Note: every value here is a machine-learned estimate of the named method's result; none was calculated or measured. Some random noise has been added.

Note that the ML-predicted r2SCAN segregation energy (energy change on moving the dopant from inside the semiconductor to its most stable interface site) for S at a site normally held by Si at the junction of Ti3Pt5 (relaxed from COD 1522192) and Si(110) (remark: an idealized interface) is -2.33 eV.
With exchange and correlation described by ML-predicted r2SCAN, the bulk-to-interface transfer energy (dopant energy at the best interface site minus that in the semiconductor) for interstitial Au at the buried interface of NiP-covered Si(110) (remark: an idealized interface) is about -2.0 eV.
Using ML-predicted HSE06, we find that the binding energy (drop in energy from two distant neutral defects to one neutral pair) for the Cl-on-N substitution paired with an extra Mo atom between lattice sites at nearest-neighbour distance in wurtzite GaN is 0.47 eV.
If you need the work of separation for the CuZn(110)/MoB2(01-12) (rhombohedral MoB2 structure) stack with 1/4 ML of N between the layers (remark: this method has passed no lab check, and failed one on pairs that react), ML-predicted r2SCAN+rVV10 gives 2.2 J/m2.
With ML-predicted r2SCAN+rVV10, the relaxed film-substrate work of separation for a layer of TiN(001) on a substrate of FeSi-type CoSi(110) with a sheet density of 1.4e15 N atoms per cm² sandwiched between them (remark: this method has passed no lab check, and failed one on pairs that react) is 0.6 J/m2.
